Within ML-DFT-HSE06, orthorhombic Ca3As4 (space group Fdd2, #43) is found to have a refractive index of 3.28. orthorhombic MgGe3O6 (space group Cmmm, #65) was studied in ML-DFT-r2SCAN, where its refractive index equals 2.04. Within ML-DFT-r2SCAN, tetragonal SrBa2Ge2O7 (space group P-421m, #113) is found to have a refractive index of 1.75. Within ML-r2SCAN, of the electrons alone, at long wavelengths, rhombohedral Ba3VO8As (space group R3, #146) is found to have a refractive index of 1.82. Within ML-DFT-HSE06, KCdPO4 (space group Pnma) is found to have a refractive index of 1.644. monoclinic Sc4IrO8 (space group C2/m, #12) was studied in ML-DFT-HSE06, where its refractive index equals 2.16. Within ML-DFT-r2SCAN, rhombohedral Rb3TeO3F3 (space group R3, #146) is found to have a refractive index of 1.528. Ba3As5O14N (space group Pc) was studied in ML-r2SCANh, of the electrons alone, at long wavelengths, where its refractive index equals 1.72. Within ML-DFT-HSE06, cubic AlAgCs2F6 (space group Fm-3m, #225) is found to have a refractive index of 1.516. Within ML-DFT-HSE06, rhombohedral SiSn2Sb4 (space group R-3, #148) is found to have a refractive index of 4.14. tetragonal VNdO4 was studied in ML-DFT-r2SCAN, where its refractive index equals 1.97. Within ML-DFT-HSE06, TaRuO4 (space group I41md) is found to have a refractive index of 2.71.